These calculated values have been blurred a little, so none is exact

Calculations on Ta_i diffusion in YOF (space group R-3m, No. 166) (rhombohedral, charge state +2, unpaired electrons: 1) with approximate HSE06 (remark: In r2SCAN the search met a form with two or more host atoms on other elements' sites, 2.2 eV under the path's top) yield a migration barrier (within the (0 0 1) plane) of 4.23 eV.
With approximate r2SCAN, we obtain for the Be–vacancy pair moving on the Al sublattice in Al2O3 (space group C2/m, No. 12) (θ-phase, charge state -4) (remark: The guest and the vacancy have formal charges of one sign, so they may repel, and be kept together only by the definition) a migration barrier (along [0 1 0]) of 1.89 eV.
With approximate r2SCAN, we obtain for Be_i diffusion in SnO (space group P4/nmm, No. 129) (tetragonal, charge state +2) a migration barrier (within the (0 0 1) plane) of 0.75 eV.
With approximate r2SCAN, we obtain for Cr migration by the interstitial mechanism in La2O3 (space group P-3m1) (hexagonal, charge +3, unpaired electrons: 3) (remark: The lowest form's or the saddle's largest moves, in the smaller cell and then in HSE06, add up to over 0.8 Å, so HSE06's value is less sure) a migration barrier (within the (0 0 1) plane) of 1.42 eV.
With approximate r2SCAN, we obtain for Ti migration by the interstitial mechanism in GeO2 (space group P3121) (α-quartz, charge +4) a migration barrier (along [0 0 1]) of 1.01 eV.
Calculations on K_i diffusion in HfSiO4 (space group I41/amd, No. 141) (zircon-type, charge state +1) with approximate HSE06 yield a migration barrier (along [0 0 1]) of 0.04 eV.
Calculations on Li_i diffusion in SiC (space group F-43m, No. 216) (3C, charge state +1) with approximate HSE06 yield a migration barrier (in all three dimensions) of 1.9 eV.
With approximate r2SCAN, we obtain for Sn_i diffusion in SiO2 (space group P3221, No. 154) (α-quartz, charge state +2) (remark: The lowest form's or the saddle's largest moves, in the smaller cell and then in HSE06, add up to over 0.8 Å, so HSE06's value is less sure) a migration barrier (along [0 0 1]) of 0.19 eV.